Estimates for ideal, clean interfaces

Compound & Theory & Remark & Result \\
\hline
hexagonal CuS(0001)/hexagonal PtSn(10-10) interface & ML-r²SCAN+rVV10 & - & ideal work of separation (W_sep) 1.21 J/m^2 \\
cubic MgAl2O4(110)/rhombohedral NaHoS2(10-14) interface & ML-r²SCAN+rVV10 & - & ideal work of separation (W_sep) 1.01 J/m^2 \\
Cd(0001)/TiAl-ended Ti3AlC(111) (antiperovskite type) interface & ML-r²SCAN+rVV10 & this method has passed no lab check, and failed one on pairs that react & separation work 2.16 J/m^2 \\
P4/mmm TiAlN2(001) [rock salt (100)] on F-43m ZnTe(100) & ML-r²SCAN+rVV10 & this method failed a lab check: work of separation & ideal work of separation (W_sep) 1.06 J/m^2 \\
orthorhombic ScGe(111)/anti-Ruddlesden-Popper Ca4P2O(001) interface & ML-r²SCAN+rVV10 & this method failed a lab check: work of separation & ideal work of separation (W_sep) 1.07 J/m^2 \\
Pm-3m HfIr3(100) on P-3m1 TiTe2(0001) & ML-r²SCAN+rVV10 & - & ideal work of separation (W_sep) 1.95 J/m^2 \\
α2-Ti3Al(10-10)/delafossite PtCoO2(0001) interface & ML-r²SCAN+rVV10 & - & ideal work of separation (W_sep) 6.99 J/m^2 \\
Fd-3m ZrW2(110) on P6/mmm MgB2(10-11) & ML-r²SCAN+rVV10 & - & ideal work of separation (W_sep) 4.09 J/m^2 \\
Ni(001)/N-ended Ta2N(−12−11) (ε-Fe2N type) interface & ML-r²SCAN+rVV10 & this method has passed no lab check, and failed one on pairs that react & separation work 4.21 J/m^2 \\
tetragonal Zr2Ni(101)/tetragonal ZnGa2S4(100) interface & ML-r²SCAN+rVV10 & this method failed a lab check: work of separation & ideal work of separation (W_sep) 2.37 J/m^2 \\
Fm-3m InTe(100) on R-3m NaLuS2(10-14) & ML-r²SCAN+rVV10 & this method failed a lab check: work of separation & ideal work of separation (W_sep) 0.4 J/m^2 \\
cubic PdCu3(110)/fluorite CaF2(110) interface & ML-r²SCAN+rVV10 & this method failed a lab check: work of separation & ideal work of separation (W_sep) 1.02 J/m^2 \\